Estimated by a model fitted to DFT

F-43m Li2AgSb(100) on Pmn21 Ag3PS4(100) by ML-r2SCAN+rVV10 => work of separation 1.1 J/m²
NiAl(110) on MoSi2(101) (molybdenum disilicide structure) by ML-r2SCAN+rVV10 (remark: this method has passed no lab check, and failed one on pairs that react) => work of separation 3.6 J/m²
YPd<sub>3</sub>(100) on AgLaOS(102) by ML-r2SCAN+rVV10 (remark: this method failed a lab check: work of separation) => work of separation 1.8 J/m²
monoclinic ZrO<sub>2</sub>(11-1) on InTaO<sub>4</sub>(010) by ML-r2SCAN+rVV10 => work of separation 1 J/m²
Ni<sub>5</sub>Ge<sub>3</sub>(110) on Pd(110) by ML-r2SCAN+rVV10 => work of separation 4.1 J/m²
PrH<sub>2</sub>(111) on Ag(100) by ML-r2SCAN+rVV10 => work of separation 1.4 J/m²
Na(111) on LiZn(111) by ML-r2SCAN+rVV10 => work of separation 0.7 J/m²
W<sub>5</sub>Si<sub>3</sub>(101) on W<sub>2</sub>C(010) by ML-r2SCAN+rVV10 => work of separation 5.5 J/m²
Mg(10-10) on SrPd<sub>5</sub>(0001) by ML-r2SCAN+rVV10 => work of separation 3.9 J/m²
LaPb<sub>3</sub>(110) on YPt<sub>3</sub>(111) by ML-r2SCAN+rVV10 => work of separation 2.5 J/m²
P4/mbm Hf3Si2(110) on I-42d CuInSe2(110) by ML-r2SCAN+rVV10 (remark: this method failed a lab check: work of separation) => work of separation 2.8 J/m²
Im-3m W(110) on Pnnm Ti2Se(110) by ML-r2SCAN+rVV10 => work of separation 3.8 J/m²
Bi(01-12) on ScAlN<sub>2</sub>(100) [wurtzite (11-20)] by ML-r2SCAN+rVV10 (remark: this method failed a lab check: work of separation) => work of separation 0.8 J/m²
Ag(100) on PmPo(100) by ML-r2SCAN+rVV10 => work of separation 1.4 J/m²
MgAu(110) on In(110) by ML-r2SCAN+rVV10 => work of separation 1.3 J/m²
C2/c Cu6Sn5(001) on C2/m NbAs2(001) by ML-r2SCAN+rVV10 => work of separation 2.2 J/m²